In0.25Ga0.75N/In0.1875Al0.5Ga0.3125N on GaN(0001)
functional: ML-HSE06 + spin-orbit coupling
remark: this method failed a lab check
hole barrier from the first layer into the second: 0.4 eV

AlAs0.1875Sb0.8125/In0.8125Ga0.1875As on In0.8125Ga0.1875P(001)
functional: ML-HSE06 + spin-orbit coupling
remark: this method failed a lab check
hole barrier from the first layer into the second: 0.3 eV

InxAl1−xAs (x = 0.75)/Si heterojunction, pseudomorphic on InAs(001)
functional: ML-HSE06 + spin-orbit coupling
remark: this method failed a lab check
hole barrier from the first layer into the second: -0.3 eV

GaAs1−xPx (x = 0.375)/Al0.5625Ga0.4375As0.8125Sb0.1875 heterojunction, pseudomorphic on Ge(110)
functional: ML-HSE06 + spin-orbit coupling
remark: this method failed a lab check
hole barrier from the first layer into the second: -0.2 eV

AlP/AlxGa1−xP (x = 0.75) heterojunction, pseudomorphic on GaAs(001)
functional: ML-HSE06 + spin-orbit coupling
remark: this method failed a lab check
hole barrier from the first layer into the second: -0.2 eV

ZnTe/In0.875Ga0.125As0.9375P0.0625 on CdSe(001)
functional: ML-HSE06 + spin-orbit coupling
remark: this method failed a lab check
hole barrier from the first layer into the second: -0.1 eV

Cd0.0625Mg0.9375S/Al0.625Ga0.375As0.4375P0.5625 on AlAs(001)
functional: ML-HSE06 + spin-orbit coupling
remark: this method failed a lab check
hole barrier from the first layer into the second: -2.0 eV

Hg0.5625Cd0.4375S0.625Se0.375/Hg0.6875Mg0.3125S0.9375Se0.0625 heterojunction, pseudomorphic on InP(110)
functional: ML-HSE06 + spin-orbit coupling
remark: this method failed a lab check
hole barrier from the first layer into the second: 0.3 eV